The numbers that follow are not calculations or measurements: all are machine-learned estimates of what the specified method would give. Some random noise has been added.

ML-predicted DFT (r2SCAN) | W (110)/Pd2Si (10-11) with chlorine at a dose of 5.9e14 cm^-2 between film and substrate (remark: not checked against measurements) | film-substrate work of separation (including relaxation, with the impurity remaining on the surface where it is more stable) | about 0.47 J/m^2
With ML-predicted r²SCAN+rVV10, the film-substrate work of separation (including relaxation, with the impurity remaining on the surface where it is more stable) for a film of Mo (110) on La2SiO5 (-101) with 3.5 fluorine atoms per square nanometre at the interface (remark: this method failed a lab check: a work of adhesion's change between two substrates) is 1.28 J/m^2.
At the ML-predicted r²SCAN+rVV10 level, the relaxed separation energy per unit area for Pb (111) in contact with RuB2 (110) across an interface containing nitrogen at a dose of 8.2e14 cm^-2 (remark: this method has passed no lab check, and failed one on pairs that react) is about 1.4 J/m^2.
If ML-predicted DFT (r2SCAN) is used for Ru (0001)/MoO3 (100) with 8.7 atoms/nm² of nitrogen between film and substrate (remark: not checked against measurements), the resulting relaxed film-substrate work of separation is 0.07 J/m^2.
We report the ML-predicted r²SCAN+rVV10 relaxed film-substrate work of separation for a film of CuAu (101) on YOF (0001) with an amount of sulfur equivalent to 3/4 ML at the interface (remark: this method failed a lab check: a work of adhesion's change between two substrates) as about 0.5 J/m^2.
With the ML-predicted DFT (r2SCAN) functional, the work of separation after relaxation for the Pt (111)/Ni2B (101) interface with 7.3 atoms of hydrogen per square nanometre (remark: not checked against measurements) works out to 2.6 J/m^2.
Using ML-predicted r²SCAN+rVV10, we find that the work of separation (relaxed separated slabs minus the joined interface, per unit area, with the impurity on its preferred side) for Ca (001) in contact with β-gallia-structured Ga2O3 (100) across an interface containing 5.7 atoms of hydrogen per square nanometre (remark: this method failed a lab check: a work of adhesion's change between two substrates) is about 1.4 J/m^2.
The table lists the ML-predicted r²SCAN+rVV10 relaxed separation energy per unit area for Pt (111) on WO3 (010) with 10.8 carbon atoms per square nanometre between them (remark: this method failed a lab check: a work of adhesion's change between two substrates) as 0.9 J/m^2.
Here the film-substrate work of separation (including relaxation, with the impurity remaining on the surface where it is more stable) for AlPO4 (10-12) coated with Mo (110), with 5.9e14 atoms/cm² of manganese at the boundary (remark: this method failed a lab check: a work of adhesion's change between two substrates) is given by ML-predicted r²SCAN+rVV10 as 1.4 J/m^2.
In this work, the separation energy per unit area (after relaxation, impurity kept on the side that minimizes the energy) for Cu (001) in contact with MoB (112) across an interface containing fluorine at a dose of 5.2e14 cm^-2 (remark: not checked against measurements) at the ML-predicted DFT (r2SCAN) level is 1.4 J/m^2.
Evaluating the relaxed separation work (lower of the values for leaving the impurity on the film or on the substrate) for Ce (001) on TaSi2 (10-11) with 4.5e14 atoms/cm² of hydrogen where the two meet (remark: not checked against measurements) with ML-predicted DFT (r2SCAN) gives 2.54 J/m^2.
ML-predicted DFT (r2SCAN) predicts the film-substrate work of separation (including relaxation, with the impurity remaining on the surface where it is more stable) for the Y (0001)/Mo-terminated Mo2B (001) interface with silicon at a coverage of 0.62 ML (remark: not checked against measurements) to be 3.20 J/m^2.
Entry for the Pt (111)/Ta3N5 (110) stack with hydrogen impurities at 1.2e15 cm⁻² between the layers (remark: this method failed its lab check): ML-predicted r²SCAN+rVV10 relaxed work of separation (impurity left on the energetically preferred surface) = about 1.08 J/m^2.
With the ML-predicted DFT (r2SCAN) functional, the interfacial work of separation (both surfaces relaxed, impurity retained by the one that binds it more strongly) for a layer of Sc (0001) on a substrate of TaN-terminated ε-TaN-structured TaN (0001) with 1.3e15 atoms/cm² of chlorine sandwiched between them (remark: not checked against measurements) works out to about 0.4 J/m^2.
